formula; method; remark; predicted optical gap E_opt from Tauc extrapolation [eV]
amorphous Al61Si39 oxynitride with 42% N; ML-r2SCAN with HSE06's shift; "a learned potential made the glass; this method failed a lab check"; 4.98
amorphous Sn–As–Sb–Te (7 at.% Sn, 42 at.% As, 11 at.% Sb and 40 at.% Te); ML-r2SCAN with HSE06's shift; "a learned potential made the glass; this method failed a lab check"; 0.49
amorphous W60Ge26P14 oxide; ML-r2SCAN with HSE06's shift; "a learned potential made the glass; this method failed a lab check"; 4.18
amorphous Si89La7B4 oxide; ML-r2SCAN with HSE06's shift; "a learned potential made the glass; this method failed a lab check"; 6.86
amorphous YSiBTiOx (Y:Si:B:Ti = 44:33:11:12); ML-r2SCAN with HSE06's shift; "a learned potential made the glass; this method failed a lab check"; 4.56
amorphous Ga50La30Si20 oxynitride with 34% N; ML-r2SCAN with HSE06's shift; "a learned potential made the glass; this method failed a lab check"; 3.72
amorphous Sb35Y10Se55; ML-r2SCAN with HSE06's shift; "a learned potential made the glass; this method failed a lab check"; 1.33
amorphous zirconium titanium oxide (Ti/(Zr+Ti) = 0.48); ML-r2SCAN with HSE06's shift; "a learned potential made the glass; this method failed a lab check"; 4.23
amorphous HfLaWOx (Hf:La:W = 67:22:11); ML-r2SCAN with HSE06's shift; "a learned potential made the glass; this method failed a lab check"; 4.43
amorphous Ba–Sb–Te–Se (45 at.% Ba, 15 at.% Sb, 29 at.% Te and 11 at.% Se); ML-r2SCAN with HSE06's shift; "a learned potential made the glass; this method failed a lab check"; 1.75
amorphous Ta-Y-O-N (cation ratio Ta:Y = 52:48, N/(N+O) = 0.12); ML-r2SCAN with HSE06's shift; "a learned potential made the glass; this method failed a lab check"; 4.15
amorphous Ta47Al31Si14Ti8 oxide; ML-r2SCAN with HSE06's shift; "a learned potential made the glass; this method failed a lab check"; 4.61
amorphous Sn–Sb–Se (27 at.% Sn, 27 at.% Sb and 46 at.% Se); ML-r2SCAN with HSE06's shift; "a learned potential made the glass; this method failed a lab check"; 0.76
amorphous Al-Si-Ca-O-N (cation ratio Al:Si:Ca = 56:27:17, N/(N+O) = 0.31); ML-r2SCAN with HSE06's shift; "a learned potential made the glass; this method failed a lab check"; 4.99
amorphous Hf22Te37S19Se22; ML-r2SCAN with HSE06's shift; "a learned potential made the glass; this method failed a lab check"; 1.21
amorphous SiZnLiOx (Si:Zn:Li = 63:22:15); ML-r2SCAN with HSE06's shift; "a learned potential made the glass; this method failed a lab check"; 4.97